These calculated values have been blurred a little, so none is exact

Formula; Space group; Case; Method; Migration barrier (along [0 0 1]) [eV]
rutile SnO2; -; Mg_i migration, q = +2; approximate r2SCAN; 0.18
TiO2; P42/mnm; Mn migration by the interstitial mechanism, rutile, charge +3, unpaired electrons: 4; approximate r2SCAN; 0.95